Calculated results with some random noise added

approximate r2SCAN predicts that interstitial gallium (Gaᵢ) diffusion in tetragonal strontium titanate (q = +3) has a migration barrier for 3D diffusion of 0.17 eV. approximate r2SCAN predicts that interstitial hydrogen (Hᵢ) diffusion in cuprite cuprous oxide (q = +1) has a migration barrier for 3D diffusion of 0.5 eV. approximate HSE06 predicts that the fluorine-nitrogen pair (Fᵢ–N_O) in monoclinic zirconia (space group P2₁/c) (remark: N_O–F_i(+4) can rearrange into a lower defect; the host may rearrange around N_O–F_i(+4); N_O–F_i can rearrange into a lower defect; the host may rearrange around F_i(0); F_i can rearrange into a lower defect) has an E_b for (N_O–Fᵢ)⁴⁺ from N_O⁴⁺ + Fᵢ⁰ (> 0 is attractive) of 2.01 eV. approximate HSE06 gives the nitrogen-nitrogen pair (N_O–N_O) in baddeleyite-type hafnium oxide an E_b for (N_O–N_O)²⁺ from N_O⁰ + N_O²⁺ (> 0 is attractive) of 3.45 eV.